Q: What does ML-r²SCAN give for the (210) surface of La2MgAl [Fm-3m]?
A: The WF is 3.0 eV.

Task: estimate the ML-GGA-PBEsol result for a (001)-oriented surface of CuNiPt4 [P4/mmm].
Answer: WF 5.4 eV

Task: estimate the ML-r²SCAN result for a (100)-oriented surface of IrO4Sc [P2/c].
Answer: WF 5.7 eV

Task: estimate the ML-r²SCAN result for the (043) surface of KTa3As5 [Cmcm].
Answer: WF 4.0 eV

Q: What does ML-r²SCAN give for a (213)-oriented surface of Ga4Na [I4/mmm]?
A: The WF is 3.8 eV.

Q: What does ML-r²SCAN give for the (001) surface of Ca2Ag3Ge2 [C2/m]?
A: The WF is 3.5 eV.

Q: What does ML-r²SCAN give for a (110)-oriented surface of AgSc4Zn3 [P4/mmm]?
A: The WF is 3.8 eV.

Q: What does ML-r²SCAN give for a (111)-oriented surface of Cu3GeLa2 [Fmmm]?
A: The WF is 3.2 eV.